Note: every value here is a machine-learned estimate of the named method's result; none was calculated or measured. Some random noise has been added.

Question: For substitutional As at the Ti3Pd5 (relaxed from COD 1522190)/Si(110) interface (remark: an idealized interface), what is the interfacial segregation energy (energy at the preferred interface site, taking the semiconductor interior as zero) in ML-estimated r2SCAN? Answer: -0.72 eV.
ML-estimated r2SCAN | the C-on-Si substitution at the interface between a-Sc2O3 and Si3Ge(001) (remark: an idealized interface; a learned potential made the glass) | segregation energy (dopant energy at the best interface site minus that inside the semiconductor) | about -1.4 eV
Within the ML-estimated r2SCAN approximation, the best-site segregation energy (interface minus semiconductor interior) for a single Co interstitial at the YGe/SiGe(110) interface (remark: an idealized interface) takes the value -1.6 eV.
The ML-estimated r2SCAN value of the interfacial segregation energy (energy at the preferred interface site, taking the semiconductor interior as zero) for the Au_i defect at the plane of contact between Ir and Si(111) (remark: an idealized interface) is -2.2 eV.
Density functional theory with ML-estimated r2SCAN puts the segregation energy (dopant energy at the best interface site minus that inside the semiconductor) for a single N atom replacing Si at the SiGe(110) face beneath a layer of HfSi (remark: an idealized interface) at -3.3 eV.
In the ML-estimated r2SCAN description of an extra Li atom between lattice sites at the interface of V3Pt on Si(111) (remark: an idealized interface), the interface segregation energy (lowest-energy interface site minus semiconductor bulk site) is -0.4 eV.
Using ML-estimated r2SCAN, we find that the segregation energy (negative when the best interface site is more stable than a site inside the semiconductor) for interstitial B at the Ge(111) face beneath a layer of Nb3Ge (remark: an idealized interface) is about -2.41 eV.
For reference, the ML-estimated r2SCAN best-site segregation energy for Ti at an interstitial site located at the Si(110)/PdSi boundary (remark: an idealized interface) is -1.4 eV.
For interstitial C sitting between the a-Ga2O3 film and the Ge(001) surface (remark: an idealized interface; a learned potential made the glass), the ML-estimated r2SCAN interfacial dopant segregation energy is -1.7 eV.
Applied to substitutional Se on the Si site placed at the VSi2-on-SiGe(001) interface (remark: an idealized interface), ML-estimated r2SCAN gives the dopant segregation energy as about -2.22 eV.
ML-estimated r2SCAN segregation energy (negative when the best interface site is more stable than a site inside the semiconductor) for one Be atom in place of a host Ge atom at the interface that Ge(111) forms with TiCu2Al (remark: an idealized interface): -1.2 eV.
Next is GdSi2 (ThSi2 type) on Si(110) with an extra Nb atom between lattice sites at the interface (remark: an idealized interface), where ML-estimated r2SCAN puts the segregation energy at about -2.8 eV.
The segregation energy per dopant atom obtained with ML-estimated r2SCAN for Se on a host lattice site at the interface of SiGe(001) with an overlayer of Cr3Si (remark: an idealized interface) is -2.05 eV.
Property: dopant segregation energy (positive if the dopant prefers the semiconductor interior to every interface site); system: PtGe on Si(111) with substitutional N on the Si site at the interface (remark: an idealized interface); ML-estimated r2SCAN value: -1.61 eV.
At the ML-estimated r2SCAN level, the segregation energy (best interface site versus semiconductor bulk, negative values favour pile-up) for B occupying one Si site placed at the Lu (hcp)-on-Si(110) interface (remark: an idealized interface) is -0.5 eV.
Density functional theory with ML-estimated r2SCAN puts the segregation energy (best interface site versus semiconductor bulk, negative values favour pile-up) for the YSi (CrB type)/Ge(001) heterointerface hosting Sn at a site normally held by Ge (remark: an idealized interface) at about -0.6 eV.
ML-estimated r2SCAN | an interstitial Ag atom at the interface of SiGe(110) with an overlayer of V (remark: an idealized interface) | segregation energy (final minus initial energy as the dopant leaves the semiconductor interior for the best interface site) | -1.9 eV
The ML-estimated r2SCAN functional places the segregation energy (negative when the best interface site is more stable than a site inside the semiconductor) for Sb on a host lattice site at the Pt2Si/SiGe(001) interface (remark: an idealized interface) at -0.2 eV.
